Machine-learning estimates, not calculations

crystal & functional & remark & interfacial work of separation [J m⁻²] \\
\hline
hexagonal WN(10-10) deposited on cubic GeTe(110) & estimated r²SCAN+rVV10 & this method failed a lab check: work of separation & 0.6 \\
rhombohedral perovskite LaCuO3(01-12) deposited on tetragonal BaTiO3(110) & estimated r²SCAN+rVV10 & this method failed a lab check: work of separation & 1.92 \\
hexagonal HfB2(0001) deposited on monoclinic As2S3(010) & estimated r²SCAN+rVV10 & this method failed a lab check: work of separation & 3.69 \\
Li3PO4(010) (lithiophosphate structure) with a La(001) overlayer & estimated r²SCAN+rVV10 & this method failed a lab check: a work of adhesion's change between two substrates & 0.6 \\
hexagonal Re(0001) deposited on cubic GeTe(111) & estimated r²SCAN+rVV10 & this method failed a lab check: work of separation & 2.37 \\
P63/mmc AuSn(0001) on F-43m InP(111)A & estimated r²SCAN+rVV10 & this method failed a lab check: work of separation & 1.77 \\
hexagonal MoP(10-10) deposited on orthorhombic Ru2Si(010) & estimated r²SCAN+rVV10 & - & 3.66 \\
trigonal Mg3Sb2(10-11) deposited on cubic SrS(100) & estimated r²SCAN+rVV10 & - & 0.74 \\